Machine-learning estimates, not calculations

[ML-predicted HSE06] o-HfO2 (space group Pca21), Li atom at an interstitial site beside C replacing an O atom (remark: shallow levels aren't counted): transition level above valence band (+7/+5) = 2.15 eV
[ML-predicted HSE06] C (space group Fd-3m), boron in place of one carbon atom paired with a vacant carbon site: charge-conserving binding energy for B_C(-1) + v_C(0) → B_C–v_C(-1) = 2.33 eV
[ML-predicted HSE06] Al2O3 (space group C2/m), Ni(Al) diffusing via V(Al) in charge state -2, θ-phase: migration barrier = 2.77 eV
[ML-estimated HSE06] bixbyite In2O3 (space group Ia-3), nearest-neighbor pair of a Zr atom occupying an In site and Sc in place of one In atom (remark: shallow levels aren't counted): transition level for +2/+1 relative to the VBM = 0.1 eV
[ML-predicted r2SCAN] SiC (space group F-43m), vacancy-mediated Cl diffusion, 3C, on C's site, paired with a vacancy of C, charge +1: migration barrier = 4.4 eV
[ML-predicted r2SCAN] ZrO2, mobile interstitial Ca in the +2 charge state, tetragonal: hopping barrier for long-range diffusion = 2.07 eV
[ML-estimated HSE06] 2H-MoS2, nearest-neighbor pair of a vacant S site and Be replacing a Mo atom: stabilization energy of the pair in Be_Mo(0) + v_S(0) → Be_Mo–v_S(0) = 1.69 eV
[ML-predicted r2SCAN] Si (space group Fd-3m), H substituting Si and migrating via a Si vacancy [-1], diamond-cubic: hopping barrier for long-range diffusion = 1.8 eV
[estimated HSE06] crystalline InGaZnO4, with Ga and Zn ordered in rows, Ca_Zn-Mn_i pair: binding energy (positive if they attract) (Ca_Zn(0) + Mn_i(+3) → Ca_Zn–Mn_i(+3)) = 0.12 eV
[estimated HSE06] hafnon, HfSiO4, indium in place of one hafnium atom next to silicon on the hafnium site: binding energy (positive if they attract) (between neutral defects) = 0.72 eV
[ML-HSE06] α-quartz SiO2, B on Si's site next to Sr on Si's site (remark: shallow levels aren't counted): transition level above valence band (-1/-2) = 3.55 eV
[surrogate HSE06] wurtzite GaN (space group P63mc), interstitial C atom immediately neighbouring Sn occupying one Ga site (remark: shallow levels aren't counted): ε(+1/0) above the valence band maximum = 2.33 eV
[ML-predicted HSE06] β-Ga2O3, one N atom in place of a host O atom in the first coordination shell of one O atom in an interstitial position: complex binding energy for total charge +3 = 1.64 eV
[ML-HSE06] diamond-cubic Ge (space group Fd-3m), B on Ge's site next to Zn on Ge's site: binding energy for E_F pinned at the conduction band's bottom = -0.6 eV